At the ML-HSE06+SOC level, the interface of Zn0.5625Cd0.4375S0.6875Se0.3125 with In0.8125Al0.1875As, (001) orientation, at the in-plane lattice constant of ZnSe (remark: this method failed a lab check) shows a valence band offset ΔE_v (positive if lower in Al0.1875In0.8125As) of -1.39 eV.

At the ML-r2SCAN meta-GGA level, the (201) face of orthorhombic Rb2SnO4 (Pnma, orthorhombic) (from the bulk band edges) shows an IP of 4.89 eV.

According to ML-r2SCAN meta-GGA, monoclinic Rb2CaTiO4 (P2/m, monoclinic) has an effective hole mass of 1.96 m_0.

At the ML-r2SCAN+rVV10 level, the Ru(10-10)–single-layer GaSe interface shows an unrelaxed interfacial cleavage energy of 1.25 J/m^2.

At the ML-r2SCAN+rVV10 with HSE06 band edges level, the TiTe2–single-layer BiOCl interface (remark: this method failed a lab check) shows an n-SBH of 0.31 eV.

At the ML-r2SCAN+rVV10 with HSE06 band edges level, KErTe2(10-14) covered by ScPt3(110) (remark: this method failed a lab check; 4f levels left out) shows an n-SBH of 0.90 eV.

According to ML-r2SCAN meta-GGA, orthorhombic Ba4As2Se (Pbam, orthorhombic) (remark: without LO-TO splitting) has an ω_max(Γ) of 159 1/cm.

At the ML-r2SCAN with hybrid band edges level, a single-layer MoS2 channel with a Ti0.2Hf0.8O2 dielectric (remark: a learned potential made the glass; this method failed a lab check) shows a CBO (Hf0.8Ti0.2O2 relative to MoS2) of 1.71 eV.

According to ML-HSE06 on a learned potential's paths, interstitial hafnium diffusion in monoclinic Cs2ZnHf5N8 (P2/m, monoclinic) (ion charge: 2, path: the easiest) has a migration barrier of 1.80 eV.

According to ML-r2SCAN meta-GGA, the (210) surface of Bi2MgTe4 (Pnma) has an E_surf of 0.24 J/m^2.

According to ML-r2SCAN meta-GGA, rhombohedral HfIn2Cr8Ga (R3m, rhombohedral) has a bulk modulus B_0 of 82 GPa.

At the ML-r2SCAN+rVV10 level, P42/mnm MgF2(100) on I41md TaP(001) (remark: this method failed a lab check) shows a work of separation (WoS) of 1.63 J/m^2.